ML estimates for possibly hypothetical materials (not first-principles results)

Ba₈Pt₃As (space group R3̄m), (0001) face by ML-r2SCAN+rVV10 => workfunction 2.72 eV